Rough figures, taken from calculations and perturbed at random

Formula, Symmetry, System, Method, Remark, Result
4H-SiC, P63mc, Si at a site normally held by C immediately neighbouring the Ge_Si substitutional defect, approximate HSE06, Ge_Si–Si_C(+1) can rearrange into a lower defect; Ge_Si–Si_C(0) can rearrange into a lower defect, transition level above valence band (+1/0) 0.27 eV
monoclinic HfO2, -, Si atom occupying a Hf site paired with a vacancy on the Hf site, approximate HSE06, the host may rearrange around Si_Hf–v_Hf(0); Si_Hf–v_Hf can rearrange into a lower defect; the host may rearrange around v_Hf(0), binding energy for Si_Hf(0) + v_Hf(0) → Si_Hf–v_Hf(0) 0.91 eV
HfZrO4, Pc, "complex of one C atom in place of a host O atom and La at a site normally held by Zr at nearest-neighbour separation, an ordered alloy", approximate HSE06, -, binding energy with pair and constituents neutral 3.11 eV
germanium, -, single Ge vacancy and P at a site normally held by Ge side by side, approximate HSE06, -, -1/-2 thermodynamic level (from VBM) 0.13 eV
SiGe, F-43m, "vanadium migration by the interstitial mechanism, ordered zinc-blende, charge 0, unpaired electrons: 1", approximate DFT-r2SCAN, "If the spin changes on the way, to 5 unpaired electrons, the barrier in r2SCAN could be as low as 0.89 eV; If the spin changes on the way, to 5 unpaired electrons, the barrier in HSE06 could be as low as 0.68 eV; If the spin changes on the way, to 3 unpaired electrons, the barrier in r2SCAN could be as low as 1.07 eV; If the spin changes on the way, to 3 unpaired electrons, the barrier in HSE06 could be as low as 0.86 eV", migration barrier (in all three dimensions) 1.08 eV
zinc-blende GaP, -, first-neighbour pair formed by one Si atom in place of a host Ga atom and an extra H atom between lattice sites, approximate HSE06, -, "energy lowering upon pairing, Si_Ga(+1) + H_i(-1) → Si_Ga–H_i(0) 1.05 eV"
Al2O3, R-3c, "Be_Al with a neighbouring V_Al in the -4 charge state, corundum", approximate r2SCAN, "The guest and the vacancy have formal charges of one sign, so they may repel, and be kept together only by the definition", migration energy (within the (0 0 1) plane) 2.78 eV
cubic Sc2O3, Ia-3, one Zr atom in place of a host Sc atom immediately neighbouring the F-on-O substitution, approximate HSE06, -, binding energy of the +2 complex -0.55 eV
2H-MoS2, -, F_S-F_S pair, approximate HSE06, -, energy of the 0/-1 transition above the valence band top 0.89 eV
rutile GeO2, -, germanium vacancy beside a Si_Ge substitution, approximate HSE06, Si_Ge–v_Ge(+2) can rearrange into a lower defect; the host may rearrange around Si_Ge–v_Ge(0); Si_Ge–v_Ge can rearrange into a lower defect, transition level above valence band (+2/0) -0.19 eV
cubic diamond (C), -, Si_C-Si_C complex, approximate HSE06, -, binding energy (positive if they attract) (Si_C(0) + Si_C(0) + 2 e⁻ → Si_C–Si_C(-2)) -2.57 eV
low quartz (SiO2), -, single Si vacancy adjacent to one Li atom in an interstitial position, approximate HSE06, the atom fills the vacancy; v_Si–Li_i(-3) may not be converged; v_Si(-4) may not be converged, association energy for v_Si(-4) + Li_i(+1) → v_Si–Li_i(-3) 5.84 eV
wurtzite GaN, -, F_i-F_i complex, approximate HSE06, F_i can rearrange into a lower defect, binding energy (positive if they attract) (F_i(-1) + F_i(-1) → F_i–F_i(-2)) -0.1 eV
ZnTe, -, "0 state of N in interstitial configuration, zinc-blende, unpaired electrons: 1", approximate r2SCAN, "The search reached its limit of time before it had tried every likely hop, so a lower path is likelier than usual", kinetic barrier to long-range diffusion (in all three dimensions) 0.83 eV
zinc-blende InP, -, C_P substitution next to a Cd_In substitution, approximate HSE06, C_P–Cd_In(+2) can rearrange into a lower defect; the host may rearrange around C_P–Cd_In(+2); C_P–Cd_In can rearrange into a lower defect, energy of the +2/-1 transition above the valence band top 0.17 eV
monoclinic ZrO2, -, nearest-neighbor pair of a F atom at an interstitial site and a Si_Zr substitution, approximate HSE06, the host may rearrange around Si_Zr–F_i(0); Si_Zr–F_i can rearrange into a lower defect; the host may rearrange around F_i(0); F_i can rearrange into a lower defect, fixed-charge binding energy (q = 0) 0.88 eV
wurtzite AlN, -, Y occupying one Al site and S on the N sublattice side by side, approximate HSE06, -, ε(+1/0) − E_V 5.54 eV
wurtzite ZnO, -, "Br_i, q = +1", approximate r2SCAN, "In r2SCAN a form with the displaced host atom further from the guest, or the host further rearranged, lies up to 0.2 eV below the lowest compact form", diffusion barrier (within the (0 0 1) plane) 0.9 eV
"crystalline InGaZnO4, with Ga and Zn ordered in rows", -, nearest-neighbour configuration of an empty Ga lattice site and Al substituting for Zn, approximate HSE06, the host may rearrange around Al_Zn–v_Ga(+1); Al_Zn–v_Ga can rearrange into a lower defect; the host may rearrange around v_Ga(0); v_Ga can rearrange into a lower defect, complex binding energy for total charge +1 0.86 eV
β-Si3N4, -, C on N's site next to P on Si's site, approximate HSE06, -, transition level above valence band (0/-2) 4.95 eV
silicon, -, B in place of one Si atom paired with a Si vacancy, approximate HSE06, -, neutral complex dissociation energy 1.07 eV
zinc-blende BAs, -, mobile interstitial Ga with charge +1, approximate HSE06, "r2SCAN's barrier changed by -0.38 eV from the smaller supercell to the larger, so it may not be converged in the cell's size; In r2SCAN a form with the displaced host atom further from the guest, or the host further rearranged, lies up to 0.8 eV below the lowest compact form; The lowest form's or the saddle's largest moves, in the smaller cell and then in HSE06, add up to over 0.8 Å, so HSE06's value is less sure", energy barrier for diffusion (excluding formation) (in all three dimensions) 0.57 eV
Ru, P63/mmc, "Mg on the Ru site paired with a Ru vacancy, hcp", approximate r2SCAN, -, energy barrier for diffusion (excluding formation) (in all three dimensions) 2.51 eV
MgO, -, "S(O) diffusing via V(O) carrying total charge +2, rock-salt", approximate HSE06, -, diffusion barrier (in all three dimensions) 2.68 eV